Estimates, from a fitted model

For each compound: ML-estimated static dielectric constant ε_s; ML-estimated formation energy [eV/atom]; ML-estimated atomic volume Ω [Å³]
Al5Te4 = 16, -0.45, 28.0
Nd0.6Gd0.4VO4 = 12, -3.1, 14.15
LiNiF3 = 6.8, -2.6, 10.00
Ba2NbInLa0.0144Tb0.0216O6.05 = 30, -3.0, 14.30
In0.4Sc0.6N = 41, -1.3, 11.74
Cr2S4O13 = 6.6, -1.7, 13.08
AlZnGeHO5 = 7.7, -2.2, 10.37
BO4PbSi (Pbcn) = 15, -2.5, 12.13